# Output of a DFT surrogate for known or invented materials (not first-principles results)

ML-DFT-r2SCAN predicts that the In4B (021) surface [C2/m, monoclinic] has a surface energy γ of 0.39 J m-2.

ML-r2SCAN+rVV10 gives Cs2NaBi [P63/mmc, hexagonal] an enthalpy of formation of -0.52 eV atom⁻¹.

an ML model of the study of adsorption in HSE06+D4 (starting from r2SCAN's structures) predicts that the ordered Mg0.25Zn0.75Se (331) surface [P-43m, cubic] has an adsorption energy E_ads of OH calculated using HSE06 with the D4 dispersion correction of 0.85 eV.

ML-DFT-r2SCAN predicts that the interface between largely disordered SrZr and zirconia, with 7 O/nm² at the interface (remark: a learned potential made the glass) has an unrelaxed work of separation of 3.58 J m-2.

ML-DFT-r2SCAN gives Hf5Pt4Au [P4/mmm, tetragonal] a free-carrier plasma frequency of 5.50 eV.

ML-DFT-r2SCAN predicts that the (110) surface of K2FeTe2 [Ibam] (from the bulk band edges) has an IP of 2.74 eV.

ML-DFT-PBEsol gives NaPt3Te [P6/mmm, hexagonal] an estimated band gap of 0.00 eV.

ML-DFT-r2SCAN gives the (211) surface of La2BeSi2 [P4/mbm] a workfunction of 3.09 eV.

ML-r2SCAN+rVV10 with HSE06 band edges predicts that P4/mmm potassium tetrachloropalladate(II) (100)/P63/mmc boron nitride (0001) has an Ev(film) - Ev(substrate) of 1.15 eV.

ML-DFT-HSE06 predicts that Y6O3N4 [Fdd2, orthorhombic] has an estimated band gap of 2.23 eV.

ML-DFT-r2SCAN gives ordered ZnTe0.25S0.75 [P3m1, trigonal] an estimated band gap of 0.68 eV.

ML-r2SCAN+rVV10 gives YNb3Te3 [P21/m, monoclinic] an estimated band gap of 0.00 eV.

ML-DFT-r2SCAN gives the Ga5O8 (0001) surface [P63mc, hexagonal] a workfunction of 6.97 eV.

ML-DFT-r2SCAN gives the SrScZn17 (11-26) surface [R3m, rhombohedral] a workfunction of 3.89 eV.

ML-DFT-r2SCAN gives Ta9Bi7RuW43 [P4/nmm, tetragonal] a K0 of 138 GPa.

ML-r2SCAN+rVV10 gives YHf2Te4S [P1, triclinic] (remark: without LO-TO splitting) an ω_max(Γ) of 294 1/cm.